Task: estimate the ML-r2SCAN+rVV10 with HSE06 band edges result for Pm-3m Cu3Au(111) on R-3m CdCl2(0001) (remark: this method failed a lab check).
Answer: ΦBn 0.58 eV

Task: estimate the ML-r2SCAN+rVV10 with HSE06 band edges result for Im-3m Nb(100) on P63/mmc CaIn2P2(10-10), fit 2 (remark: this method failed a lab check).
Answer: ΦBn 1.19 eV

Q: What does ML-r2SCAN+rVV10 with HSE06 band edges give for L12 CuAu3 (110)/perovskite GdScO3 (100) (remark: this method failed a lab check; 4f levels left out)?
A: The ΦBn is 3.39 eV.

Task: estimate the ML-r2SCAN+rVV10 with HSE06 band edges result for Pnma ZrGe(110) on F-43m ScP(111)B (remark: this method failed a lab check).
Answer: ΦBn 0.82 eV

Task: estimate the ML-r2SCAN+rVV10 with HSE06 band edges result for hexagonal WB2 (0001)/SiC (110) (F-43m) (remark: this method failed a lab check).
Answer: ΦBn 0.48 eV

Q: What does ML-r2SCAN+rVV10 with HSE06 band edges give for Pm-3m RuAl(100) on Fm-3m Li2Se(111) (remark: this method failed a lab check)?
A: The ΦBn is 0.98 eV.

Q: What does ML-r2SCAN+rVV10 with HSE06 band edges give for Pm-3n V3Sn(111) on R-3m CuAlO2(01-12) (remark: this method failed a lab check)?
A: The ΦBn is 1.33 eV.

Task: estimate the ML-r2SCAN+rVV10 with HSE06 band edges result for MAX-phase V2GaC (0001)/fluorite CaF2 (111) (remark: this method failed a lab check).
Answer: ΦBn 2.60 eV

Task: estimate the ML-r2SCAN+rVV10 with HSE06 band edges result for rhombohedral PdCoO2 (0001)/cubic PbTiO3 (100) (remark: this method failed a lab check).
Answer: ΦBn 0.46 eV

Q: What does ML-r2SCAN+rVV10 with HSE06 band edges give for cubic Fe (110)/orthorhombic CaH2 (001) (remark: this method failed a lab check)?
A: The ΦBn is 0.93 eV.

Task: estimate the ML-r2SCAN+rVV10 with HSE06 band edges result for P63/mmc Ti2AlN(0001) on I-4 ZnGa2S4(100) (remark: this method failed a lab check).
Answer: ΦBn 1.71 eV

Q: What does ML-r2SCAN+rVV10 with HSE06 band edges give for I4/m Ta4N5(100) on Fd-3m Ca2Ta2O7(100) (remark: this method failed a lab check)?
A: The ΦBn is 1.05 eV.

Task: estimate the ML-r2SCAN+rVV10 with HSE06 band edges result for hexagonal Ti (10-10)/cubic La2Hf2O7 (110) (remark: this method failed a lab check).
Answer: ΦBn 1.63 eV

Q: What does ML-r2SCAN+rVV10 with HSE06 band edges give for P6/mmm LaCu2(10-10) on Pnma YFeO3(110) (remark: this method failed a lab check)?
A: The ΦBn is 0.79 eV.

Q: What does ML-r2SCAN+rVV10 with HSE06 band edges give for cubic YB12 (110)/tetragonal Cu2HgGeS4 (001) (remark: this method failed a lab check)?
A: The ΦBn is 0.34 eV.

Q: What does ML-r2SCAN+rVV10 with HSE06 band edges give for hexagonal AuSn (0001)/rhombohedral CaCN2 (11-20) (remark: this method failed a lab check)?
A: The ΦBn is 2.69 eV.

Task: estimate the ML-r2SCAN+rVV10 with HSE06 band edges result for Pm-3m YB6(110) on I4/mmm Ba2HfS4(001) (remark: this method failed a lab check).
Answer: ΦBn -0.55 eV

Q: What does ML-r2SCAN+rVV10 with HSE06 band edges give for fcc Au (111)/monoclinic Nb2O5 (001) (remark: this method failed a lab check)?
A: The ΦBn is 0.39 eV.

Q: What does ML-r2SCAN+rVV10 with HSE06 band edges give for cubic LaMg2 (111)/tetragonal BaO2 (001), fit 2 (remark: this method failed a lab check)?
A: The ΦBn is 0.84 eV.

Task: estimate the ML-r2SCAN+rVV10 with HSE06 band edges result for tetragonal FePt (001)/orthorhombic Ca3VN3 (010), fit 2 (remark: this method failed a lab check).
Answer: ΦBn 0.91 eV

Task: estimate the ML-r2SCAN+rVV10 with HSE06 band edges result for hexagonal Hf (10-10)/rhombohedral BaSnF6 (01-12) (remark: this method failed a lab check).
Answer: ΦBn 0.65 eV

Q: What does ML-r2SCAN+rVV10 with HSE06 band edges give for Fm-3m Ag(110) on Cmc21 Y3GaO6(110) (remark: this method failed a lab check)?
A: The ΦBn is 2.17 eV.

Q: What does ML-r2SCAN+rVV10 with HSE06 band edges give for P4/mbm V3B2(100) on Fm-3m K2Se(110) (remark: this method failed a lab check)?
A: The ΦBn is 0.30 eV.

Q: What does ML-r2SCAN+rVV10 with HSE06 band edges give for Pm-3m FeNi3(110) on C2/m Sc2Si2O7(110) (remark: this method failed a lab check)?
A: The ΦBn is 1.78 eV.